Estimated by a model fitted to DFT

{"formula": "tetragonal Mn3Ga(001) on a cubic LiZn(100) substrate", "xc": "ML-predicted r2SCAN+rVV10", "separation work [J/m2]": 2.2}
{"formula": "tetragonal TaO2(110) on a trigonal Nd2O2S(0001) substrate", "xc": "ML-predicted r2SCAN+rVV10", "remark": "this method failed a lab check: work of separation", "separation work [J/m2]": 1.3}